Machine-learning estimates, not calculations

According to ML-predicted HSE06, the nearest-neighbour pair of Sr substituting for Al and a single Sc atom replacing Al in sapphire (Al2O3) (remark: shallow levels aren't counted) has a 0/-1 transition level relative to the CBM (downward) of 6.82 eV.

According to ML-HSE06, a nearest-neighbor pair of interstitial F and a S_O substitution in ZrSiO4 in I41/amd (remark: shallow levels aren't counted) has a thermodynamic +2/+1 level above the valence band of 1.53 eV.

According to surrogate HSE06, scandium at a zirconium site paired with silicon substituting for oxygen in monoclinic ZrO2 has a defect-pair binding energy for Sc_Zr(-1) + Si_O(-2) → Sc_Zr–Si_O(-3) of -0.33 eV.

According to ML-r2SCAN, Au on the Si site paired with a Si vacancy in CoSi2 in Fm-3m (fluorite-type) has a migration barrier of 1.94 eV.